Estimated by a model fitted to DFT

ZnS (F-43m), Sc migration by the vacancy mechanism, zinc-blende, on Zn's site, paired with a vacancy of Zn, charge -1 by estimated DFT (r2SCAN) → migration barrier 1.44 eV
rhombohedral LiTaO3, migration of the Co interstitial, q = +1 by ML-estimated DFT (r2SCAN) → migration barrier 1.42 eV
orthorhombic YF3, migration of the Ga interstitial, q = +1 by estimated hybrid DFT (HSE06) → migration barrier 0.84 eV
cuprite Cu2O, migration of the S interstitial, q = 0 by estimated hybrid DFT (HSE06) → migration barrier 0.52 eV
ZnSe (F-43m), Be migration by the interstitial mechanism, zinc-blende, charge +2 by ML-predicted DFT (r2SCAN) → migration barrier 0.72 eV
zircon-type HfSiO4, V_{O}-mediated As_{O} diffusion, q = -1 by ML-estimated DFT (r2SCAN) → migration barrier 3.98 eV
polar orthorhombic HfO2, V_{O}-mediated Se_{O} diffusion, q = -2 by ML-hybrid DFT (HSE06) → migration barrier 3.64 eV
diamond-cubic C, migration of the Cr interstitial, q = +1 by ML-DFT (r2SCAN) → migration barrier 1.96 eV
bixbyite Sc2O3, migration of the vanadium interstitial, q = +2 by ML-estimated DFT (r2SCAN) → migration barrier 2.3 eV
garnet Y3Al5O12, migration of the C interstitial, q = -2 by surrogate DFT (r2SCAN) → migration barrier 1.32 eV
SnO2 (P42/mnm), Cr migration by the interstitial mechanism, rutile, charge +4 by estimated hybrid DFT (HSE06) → migration barrier 1.1 eV
bulk 2H-WSe2, migration of the Ge interstitial, q = +2 by ML-predicted hybrid DFT (HSE06) → migration barrier 1.42 eV